Estimated by a model fitted to DFT

- ZnGa2O4(100) on SrHCl(001): ML-estimated r²SCAN+rVV10 interfacial work of separation 1.04 J/m2
- As2Se3(010) on Ba2SnO4(001): ML-estimated r²SCAN+rVV10 interfacial work of separation 0.42 J/m2
- P63/mmc Nb4AlC3(0001) on F-43m CdTe(100): ML-estimated r²SCAN+rVV10 (remark: this method failed a lab check: work of separation) interfacial work of separation 2.06 J/m2
- In(001) on WC(10-11): ML-estimated r²SCAN+rVV10 interfacial work of separation 2.43 J/m2
- Fm-3m Na2Te(111) on P42/nmc ZrO2(100): ML-estimated r²SCAN+rVV10 interfacial work of separation 0.61 J/m2
- Fe(110)/TiAl-terminated Ti3AlC(111) interface: ML-estimated r²SCAN+rVV10 (remark: this method has passed no lab check, and failed one on pairs that react) interfacial work of separation 4.76 J/m2
- Sc(0001) on CeO2(110) (fluorite structure): ML-estimated r²SCAN+rVV10 (remark: this method failed a lab check: a work of adhesion's change between two substrates) interfacial work of separation 4.03 J/m2
- RbErO2(10-14) on YF3(101): ML-estimated r²SCAN+rVV10 interfacial work of separation 0.9 J/m2
- TaSb2(20-1) on Ti2AlN(10-10): ML-estimated r²SCAN+rVV10 interfacial work of separation 1.45 J/m2
- TaSe3(10-1) on SrSn2As2(0001): ML-estimated r²SCAN+rVV10 interfacial work of separation 0.28 J/m2
- Ni3S2(21-31) on NbB(001): ML-estimated r²SCAN+rVV10 interfacial work of separation 2.52 J/m2
- Fd-3m ZrMo2(111) on P42/mnm NiF2(101): ML-estimated r²SCAN+rVV10 (remark: this method failed a lab check: work of separation) interfacial work of separation 1.71 J/m2
- NiSi2(111) on K2O(111): ML-estimated r²SCAN+rVV10 (remark: this method failed a lab check: work of separation) interfacial work of separation 0.59 J/m2
- LaMg3(110) on Si(100): ML-estimated r²SCAN+rVV10 (remark: this method failed a lab check: work of separation) interfacial work of separation 2.3 J/m2
- Ta2AlC(0001) on Ti3O(10-10): ML-estimated r²SCAN+rVV10 interfacial work of separation 4.26 J/m2
- Pm-3m TiRu(110) on R-3m CdCN2(11-20): ML-estimated r²SCAN+rVV10 (remark: this method failed a lab check: work of separation) interfacial work of separation 2.14 J/m2